None of the values below was calculated or measured; each is a machine-learned estimate of what the named method would yield. Some random noise has been added.

The surrogate r2SCAN result for the segregation energy (best interface site versus semiconductor bulk, negative values favour pile-up) of one Zr atom in an interstitial position at the buried interface of ScGe (CrB type)-covered Si(110) (remark: an idealized interface) is about -2.1 eV.
Next is a defect pair in Ge (Fd-3m) with a single B interstitial next to Al on a host lattice site, where surrogate HSE06 puts the pairing energy (isolated neutral defects minus neutral pair, positive if bound) at about 0.7 eV.
The table lists the surrogate r2SCAN segregation energy (final minus initial energy as the dopant leaves the semiconductor interior for the best interface site) for an interstitial Na atom at the Si(001) face beneath a layer of amorphous Al2Hf2O7 (remark: an idealized interface; a learned potential made the glass) as about -3.3 eV.
Property: interface segregation energy (lowest-energy interface site minus semiconductor bulk site); system: the Mg_Si substitutional defect where YGe (CrB type) meets SiGe(001) (remark: an idealized interface); surrogate r2SCAN value: about -1.03 eV.
For the Ir(111)/KCl(001) (rock salt structure) interface after the addition of an amount of Si equivalent to 1/3 ML (remark: not checked against measurements), surrogate r2SCAN gives the work of separation (relaxed separated slabs minus the joined interface, per unit area, with the impurity on its preferred side) as about 0.3 J/m2.
Here the segregation energy (negative when the best interface site is more stable than a site inside the semiconductor) for a single Fe interstitial sitting between the ScRh3 film and the Si(001) surface (remark: an idealized interface) is given by surrogate r2SCAN as about -2.2 eV.
With the surrogate r2SCAN+rVV10 functional, the relaxed adhesion energy (work per area to split the interface, minimized over which surface keeps the impurity) for a layer of Au(111) on a substrate of Pt-ended delafossite-type PtCoO2(0001) with Si at 12.5 atoms per nm² sandwiched between them (remark: this method has passed no lab check, and failed one on pairs that react) works out to 2.27 J/m².
Going by surrogate r2SCAN, the segregation energy (dopant energy at the best interface site minus that inside the semiconductor) for one O atom in an interstitial position placed at the amorphous TaYO4-on-Si(001) interface (remark: an idealized interface; a learned potential made the glass) should be -1.3 eV.
Within the surrogate HSE06 approximation, the neutral binding energy (referenced to the two isolated neutral defects, positive if pairing is favoured) for Sr at a site normally held by Si immediately neighbouring a vacant C site in 3C-SiC takes the value 4.7 eV.
Note on a complex of Be substituting for Ge and a substitutional Ni atom at nearest-neighbour separation in Ge: pair binding energy (neutral charge states, negative if unbound) with surrogate HSE06 is 0.11 eV.
For one Co atom in an interstitial position at the Si(111) face beneath a layer of ScPt (remark: an idealized interface), surrogate r2SCAN gives the segregation energy (negative when the best interface site is more stable than a site inside the semiconductor) as about -1.2 eV.
For reference, the surrogate HSE06 association energy (energy released on pairing, with all species neutral) for the nearest-neighbour pair of a single vanadium interstitial and Nb at an interstitial site in Al2O3 (C2/m) is 1.94 eV.
For the Al/Si(110) interface with Bi occupying one Si site (remark: an idealized interface), the surrogate r2SCAN interface segregation energy (lowest-energy interface site minus semiconductor bulk site) is about -1.8 eV.
With exchange and correlation described by surrogate HSE06, the binding energy of the added interstitial for an interstitial F atom bound to the vacancy-centred Be3V cluster in Ge (remark: all defects neutral) is 3.3 eV.
We consider Al at a site normally held by Ga adjacent to one F atom in place of a host O atom in β-Ga2O3, for which the surrogate HSE06 binding energy (neutral pair relative to its separate neutral parts, positive if bound) is 0.7 eV.
For Na on the Y sublattice and F at an interstitial site in adjacent positions in the bixbyite Y2O3 lattice, the pairing energy (isolated neutral defects minus neutral pair, positive if bound) at the surrogate HSE06 level of theory is about -0.39 eV.
Modelling the Bi(0001)-on-TaN-ended TaN(10-11) (tungsten carbide structure) interface carrying Cl at 1.33 monolayer coverage (remark: not checked against measurements) with surrogate r2SCAN, one finds that the relaxed film-substrate work of separation is 0.09 J/m2.
For a single Pd interstitial paired with an interstitial Ag atom at nearest-neighbour distance in silicon, we find the surrogate HSE06 association energy (energy released on pairing, with all species neutral) to be about 1.0 eV.
